Estimated by a model fitted to DFT

Calculations on the Mn interstitial next to substitutional In in diamond cubic Si with ML-HSE06 yield a pairing energy (In_Si′ + Mn_i^•• → (In_Si–Mn_i)^•, energy cost of separating the pair) of 1.15 eV.
With ML-predicted HSE06, we obtain for P on Si's site next to interstitial H in alpha-quartz SiO2 in P3221 a pairing energy (n-type limit, EF = Ec, energy cost of separating the pair) of 0.09 eV.
Calculations on a Nb substitutional on Ga next to a Na substitutional on Ga in beta-Ga2O3 with estimated HSE06 yield a pairing energy (neutral pair from neutral constituents, energy cost of separating the pair) of 5.81 eV.
With estimated HSE06, we obtain for B on Hf's site next to Sn on Hf's site in monoclinic HfO2 in P21/c (remark: shallow levels aren't counted) a (-1/0) defect level below the bottom of the conduction band of 4.7 eV.
Calculations on a Ga substitutional on Si next to a Bi substitutional on Si in 4H-CSi in P6_3mc with ML-estimated HSE06 (remark: shallow levels aren't counted) yield a (-2/0) defect level above the top of the valence band of 2.83 eV.
Calculations on a Ta substitutional on Zr next to an Al substitutional on Zr in monoclinic O2Zr in P2_1/c with ML-estimated HSE06 (remark: shallow levels aren't counted) yield a (-1/0) defect level above the top of the valence band of 4.82 eV.
Calculations on the Li interstitial next to a F substitutional on As in zinc blende AsGa in F-43m with estimated HSE06 yield a pairing energy (F_As^× + Li_i^• → (F_As–Li_i)^•, energy cost of separating the pair) of 0.53 eV.
With surrogate HSE06, we obtain for substitutional Si next to substitutional Ga in diamond (C) a pairing energy (Ga_C^× + Si_C^× → (Ga_C–Si_C)^×, energy cost of separating the pair) of -0.99 eV.
Calculations on the O interstitial next to a Ta substitutional on In in ZB InP with ML-predicted HSE06 yield a pairing energy (Ta_In^• + O_i^× → (Ta_In–O_i)^•, energy cost of separating the pair) of 0.31 eV.
With estimated HSE06, we obtain for the N interstitial next to a Ge substitutional on In in GaInO4Zn in P2/m (chemically ordered alloy) (remark: shallow levels aren't counted) a (0/+1) defect level below the bottom of the conduction band of 1.15 eV.
With ML-HSE06, we obtain for As on Al's site next to Sc on Al's site in wurtzite AlN in P63mc (remark: shallow levels aren't counted) a (+1/+2) defect level above the top of the valence band of 3.06 eV.
With ML-HSE06, we obtain for the C interstitial next to a C substitutional on N in α-GaN (remark: shallow levels aren't counted) a (+1/+2) defect level above the top of the valence band of 0.1 eV.
Calculations on P migration by the interstitial mechanism in Ge in Fd-3m (diamond-cubic, charge +1) with estimated r2SCAN yield a migration barrier of 0.53 eV.
With ML-HSE06, we obtain for a Ta substitutional on Hf next to a Sr substitutional on Zr in ordered Hf0.5Zr0.5O2 in Pc (chemically ordered alloy) a pairing energy (Sr_Zr′′ + Ta_Hf′′ → (Sr_Zr–Ta_Hf)′′′′, energy cost of separating the pair) of -0.17 eV.
With surrogate r2SCAN, we obtain for Be_i migration in β-N4Si3 (net charge 0) a migration barrier of 0.58 eV.
With estimated HSE06, we obtain for the H interstitial next to the Cu interstitial in sapphire (Al2O3) (remark: shallow levels aren't counted) a (0/+2) defect level above the top of the valence band of 4.87 eV.
With ML-predicted HSE06, we obtain for a Ge-site vacancy next to an In substitutional on Ge in rutile GeO2 (remark: shallow levels aren't counted) a (-3/-1) defect level below the bottom of the conduction band of 1.73 eV.